Mo₃Ge(100) [Pm3̄n] on a CaZnF₄(001) [I4₁/a] substrate | ML-r2SCAN+rVV10 with HSE06 band edges (remark: this method failed a lab check) | hole barrier: 6.20 eV
MnPt(001) [P4/mmm] on a SrTiO₃(100) [P4mm] substrate | ML-r2SCAN+rVV10 with HSE06 band edges (remark: this method failed a lab check) | hole barrier: 3.14 eV
TbAs(100) [Fm3̄m] on a CaS(100) [Fm3̄m] substrate | ML-r2SCAN+rVV10 with HSE06 band edges (remark: this method failed a lab check; 4f levels left out) | hole barrier: 2.01 eV
LaGa₂(0001) [P6/mmm] on a BaSiO₃(001) [P2₁2₁2₁] substrate | ML-r2SCAN+rVV10 with HSE06 band edges (remark: this method failed a lab check) | hole barrier: 5.30 eV
Cmcm SrSn(111) on Ama2 Sr2SnS4(010) | ML-r2SCAN+rVV10 with HSE06 band edges (remark: this method failed a lab check) | hole barrier: 2.70 eV
TiAl₃(112) [I4/mmm] on a BaSnO₃(100) [Pm3̄m] substrate, fit 2 | ML-r2SCAN+rVV10 with HSE06 band edges (remark: this method failed a lab check) | hole barrier: 3.18 eV
P4/mbm V3B2(100) on P21/m ZrSe3(001) | ML-r2SCAN+rVV10 with HSE06 band edges (remark: this method failed a lab check) | hole barrier: 0.92 eV
VIr₃(110) [Pm3̄m] on a ZnGeP₂(110) [I4̄2d] substrate | ML-r2SCAN+rVV10 with HSE06 band edges (remark: this method failed a lab check) | hole barrier: 0.79 eV